Task: estimate the ML-r2SCAN with HSE06 band edges result for a ZrIr₃ contact on GaN(101̄0) (remark: this method failed a lab check).
Answer: electron barrier 1.20 eV

Task: estimate the ML-r2SCAN with HSE06 band edges result for an IrSn contact on Si(111) (remark: this method failed a lab check).
Answer: electron barrier 0.66 eV

Q: What does ML-r2SCAN with HSE06 band edges give for WIr3 on SiGe(001) (remark: this method failed a lab check)?
A: The electron barrier is 0.74 eV.

Q: What does ML-r2SCAN with HSE06 band edges give for a Ti₄P₃ contact on Si(111) (remark: this method failed a lab check)?
A: The electron barrier is 0.34 eV.

Task: estimate the ML-r2SCAN with HSE06 band edges result for a Pd₂Ga contact on GaN(101̄0) (remark: this method failed a lab check).
Answer: electron barrier 1.37 eV

Task: estimate the ML-r2SCAN with HSE06 band edges result for a NiSi₂ contact on H-terminated diamond(001) (remark: this method failed a lab check).
Answer: electron barrier 4.91 eV

Task: estimate the ML-r2SCAN with HSE06 band edges result for a Ni₂Ge contact on H-terminated diamond(001) (remark: this method failed a lab check).
Answer: electron barrier 4.91 eV

Q: What does ML-r2SCAN with HSE06 band edges give for a Ti₃Pt₅ contact on GaN(0001) (remark: this method failed a lab check)?
A: The electron barrier is 0.70 eV.

Q: What does ML-r2SCAN with HSE06 band edges give for a WGe₂ contact on Si(001), with segregated P (remark: this method failed a lab check)?
A: The electron barrier is 0.42 eV.

Task: estimate the ML-r2SCAN with HSE06 band edges result for Rh on SiGe(110) (remark: this method failed a lab check).
Answer: electron barrier 0.77 eV

Q: What does ML-r2SCAN with HSE06 band edges give for a Pt₃Zn contact on ZnO(0001) (remark: this method failed a lab check)?
A: The electron barrier is 0.65 eV.

Q: What does ML-r2SCAN with HSE06 band edges give for a Hf₅Si₃ contact on H-terminated diamond(110) (remark: this method failed a lab check)?
A: The electron barrier is 4.89 eV.

Q: What does ML-r2SCAN with HSE06 band edges give for a Zr₃Cu₄Si₂ contact on ZnTe(001) (remark: this method failed a lab check)?
A: The electron barrier is 1.21 eV.

Task: estimate the ML-r2SCAN with HSE06 band edges result for a PdTe contact on AlGaN₂(0001̄) (remark: this method failed a lab check).
Answer: electron barrier 2.89 eV

Q: What does ML-r2SCAN with HSE06 band edges give for a Ti₃Sb contact on AlN(0001) (remark: this method failed a lab check)?
A: The electron barrier is 2.39 eV.

Task: estimate the ML-r2SCAN with HSE06 band edges result for an Er contact on SiGe(110) (remark: this method failed a lab check; 4f levels left out).
Answer: electron barrier 0.57 eV

Q: What does ML-r2SCAN with HSE06 band edges give for a VNi₃ contact on diamond(001) (remark: this method failed a lab check)?
A: The electron barrier is 4.22 eV.

Task: estimate the ML-r2SCAN with HSE06 band edges result for a Mo₃Ga contact on AlGaAs₂(001) (remark: this method failed a lab check).
Answer: electron barrier 0.90 eV

Task: estimate the ML-r2SCAN with HSE06 band edges result for a PtTe₂ contact on 3C-SiC(001) (remark: this method failed a lab check).
Answer: electron barrier 0.38 eV

Task: estimate the ML-r2SCAN with HSE06 band edges result for TiPt8 on Ge(111) (remark: this method failed a lab check).
Answer: electron barrier 0.71 eV

Task: estimate the ML-r2SCAN with HSE06 band edges result for a LaRu₂ contact on O-terminated diamond(001) (remark: this method failed a lab check).
Answer: electron barrier 3.88 eV

Task: estimate the ML-r2SCAN with HSE06 band edges result for a Sc contact on β-Ga₂O₃(2̄01) (remark: this method failed a lab check).
Answer: electron barrier -0.17 eV

Q: What does ML-r2SCAN with HSE06 band edges give for a Ta₂AlC contact on CdZnTe₂(001) (remark: this method failed a lab check)?
A: The electron barrier is 0.57 eV.

Task: estimate the ML-r2SCAN with HSE06 band edges result for a TaSn₂ contact on AlGaAs₂(110) (remark: this method failed a lab check).
Answer: electron barrier 1.03 eV